{"formula": "amorphous Te-La (17 at.% La, balance Te)", "xc": "ML-r²SCAN+D3", "remark": "a learned potential made the glass", "formation energy [eV/atom]": -0.36}
{"formula": "amorphous As-Te-Sb-Si-Se (27 at.% Te, 21 at.% Sb, 16 at.% Si and 6 at.% Se, balance As)", "xc": "ML-r²SCAN+D3", "remark": "a learned potential made the glass", "formation energy [eV/atom]": 0.04}
{"formula": "amorphous Te-Ge-Se (43 at.% Ge and 10 at.% Se, balance Te)", "xc": "ML-r²SCAN+D3", "remark": "a learned potential made the glass", "formation energy [eV/atom]": 0.02}
{"formula": "amorphous GaAlON (22.5 at.% Ga, 19.9 at.% Al, 45.5 at.% O and 12.1 at.% N)", "xc": "ML-r2SCAN meta-GGA", "remark": "a learned potential made the glass", "formation energy [eV/atom]": -2.27}
{"formula": "amorphous aluminum silicon strontium oxide (Si/(Al+Si+Sr) = 0.45, Sr/(Al+Si+Sr) = 0.09)", "xc": "ML-r2SCAN meta-GGA", "remark": "a learned potential made the glass", "formation energy [eV/atom]": -3.06}
{"formula": "amorphous Se-Sb-Ge-Si (21 at.% Sb, 11 at.% Ge and 7 at.% Si, balance Se)", "xc": "ML-r²SCAN+D3", "remark": "a learned potential made the glass", "formation energy [eV/atom]": -0.23}
{"formula": "amorphous AlSiTiON (22 at.% Al, 8.9 at.% Si, 7.7 at.% Ti, 51.5 at.% O and 9.8 at.% N)", "xc": "ML-r2SCAN meta-GGA", "remark": "a learned potential made the glass", "formation energy [eV/atom]": -2.74}
{"formula": "amorphous Se-Ge-Te-Si (26 at.% Ge, 24 at.% Te and 11 at.% Si, balance Se)", "xc": "ML-r²SCAN+D3", "remark": "a learned potential made the glass", "formation energy [eV/atom]": -0.13}
{"formula": "amorphous Ta11Sb3Se72Te14", "xc": "ML-r²SCAN+D3", "remark": "a learned potential made the glass", "formation energy [eV/atom]": -0.15}
{"formula": "amorphous SiYScON (26.7 at.% Si, 8.8 at.% Y, 1.1 at.% Sc, 53.9 at.% O and 9.5 at.% N)", "xc": "ML-r2SCAN meta-GGA", "remark": "a learned potential made the glass", "formation energy [eV/atom]": -2.82}
{"formula": "amorphous silicon aluminum scandium oxide (Al/(Si+Al+Sc) = 0.13, Sc/(Si+Al+Sc) = 0.13)", "xc": "ML-r2SCAN meta-GGA", "remark": "a learned potential made the glass", "formation energy [eV/atom]": -3.02}
{"formula": "amorphous Si-Sb-Te-Se (28 at.% Sb, 28 at.% Te and 5 at.% Se, balance Si)", "xc": "ML-r²SCAN+D3", "remark": "a learned potential made the glass", "formation energy [eV/atom]": 0.03}
{"formula": "amorphous Se-Te-As-Si (25 at.% Te, 20 at.% As and 18 at.% Si, balance Se)", "xc": "ML-r²SCAN+D3", "remark": "a learned potential made the glass", "formation energy [eV/atom]": -0.12}
{"formula": "amorphous Ge26Sb9S21Te44", "xc": "ML-r²SCAN+D3", "remark": "a learned potential made the glass", "formation energy [eV/atom]": -0.05}
{"formula": "amorphous Ge60Sb4Se36", "xc": "ML-r²SCAN+D3", "remark": "a learned potential made the glass", "formation energy [eV/atom]": -0.04}
{"formula": "amorphous Ge-S-As (29 at.% S and 27 at.% As, balance Ge)", "xc": "ML-r²SCAN+D3", "remark": "a learned potential made the glass", "formation energy [eV/atom]": -0.04}
{"formula": "amorphous SiScYON (25 at.% Si, 11.2 at.% Sc, 2.3 at.% Y, 44.3 at.% O and 17.2 at.% N)", "xc": "ML-r2SCAN meta-GGA", "remark": "a learned potential made the glass", "formation energy [eV/atom]": -2.60}
{"formula": "amorphous S-Si-Te-Ge (14 at.% Si, 13 at.% Te and 11 at.% Ge, balance S)", "xc": "ML-r²SCAN+D3", "remark": "a learned potential made the glass", "formation energy [eV/atom]": -0.33}
{"formula": "amorphous Ga37S20Se43", "xc": "ML-r²SCAN+D3", "remark": "a learned potential made the glass", "formation energy [eV/atom]": -0.60}
{"formula": "amorphous SiAlON (22.5 at.% Si, 16.9 at.% Al, 41.2 at.% O and 19.4 at.% N)", "xc": "ML-r2SCAN meta-GGA", "remark": "a learned potential made the glass", "formation energy [eV/atom]": -2.32}
{"formula": "amorphous tantalum tellurium aluminum oxide (Te/(Ta+Te+Al) = 0.26, Al/(Ta+Te+Al) = 0.13)", "xc": "ML-r2SCAN meta-GGA", "remark": "a learned potential made the glass", "formation energy [eV/atom]": -2.57}
{"formula": "amorphous yttrium silicon scandium oxide (Si/(Y+Si+Sc) = 0.34, Sc/(Y+Si+Sc) = 0.21)", "xc": "ML-r2SCAN meta-GGA", "remark": "a learned potential made the glass", "formation energy [eV/atom]": -3.47}
{"formula": "amorphous silicon aluminum strontium oxide (Al/(Si+Al+Sr) = 0.27, Sr/(Si+Al+Sr) = 0.04)", "xc": "ML-r2SCAN meta-GGA", "remark": "a learned potential made the glass", "formation energy [eV/atom]": -2.98}
{"formula": "amorphous GaAlON (26.4 at.% Ga, 15.5 at.% Al, 48.2 at.% O and 9.9 at.% N)", "xc": "ML-r2SCAN meta-GGA", "remark": "a learned potential made the glass", "formation energy [eV/atom]": -2.26}
{"formula": "amorphous S-Sb-Ge-Ga (28 at.% Sb, 12 at.% Ge and 11 at.% Ga, balance S)", "xc": "ML-r²SCAN+D3", "remark": "a learned potential made the glass", "formation energy [eV/atom]": -0.29}
{"formula": "amorphous AlSiON (23 at.% Al, 15.4 at.% Si, 54.2 at.% O and 7.4 at.% N)", "xc": "ML-r2SCAN meta-GGA", "remark": "a learned potential made the glass", "formation energy [eV/atom]": -2.77}
{"formula": "amorphous S-As-Te-Se (20 at.% As, 19 at.% Te and 6 at.% Se, balance S)", "xc": "ML-r²SCAN+D3", "remark": "a learned potential made the glass", "formation energy [eV/atom]": 0.01}
{"formula": "amorphous magnesium silicon titanium oxide (Si/(Mg+Si+Ti) = 0.42, Ti/(Mg+Si+Ti) = 0.05)", "xc": "ML-r2SCAN meta-GGA", "remark": "a learned potential made the glass", "formation energy [eV/atom]": -2.94}
{"formula": "amorphous As-Te-Se (38 at.% Te and 23 at.% Se, balance As)", "xc": "ML-r²SCAN+D3", "remark": "a learned potential made the glass", "formation energy [eV/atom]": 0.07}
{"formula": "amorphous Te-Nb-Se (19 at.% Nb and 17 at.% Se, balance Te)", "xc": "ML-r²SCAN+D3", "remark": "a learned potential made the glass", "formation energy [eV/atom]": -0.19}
{"formula": "amorphous silicon aluminum yttrium oxide (Al/(Si+Al+Y) = 0.35, Y/(Si+Al+Y) = 0.17)", "xc": "ML-r2SCAN meta-GGA", "remark": "a learned potential made the glass", "formation energy [eV/atom]": -3.14}
{"formula": "amorphous aluminum lanthanum silicon oxide (La/(Al+La+Si) = 0.38, Si/(Al+La+Si) = 0.22)", "xc": "ML-r2SCAN meta-GGA", "remark": "a learned potential made the glass", "formation energy [eV/atom]": -3.35}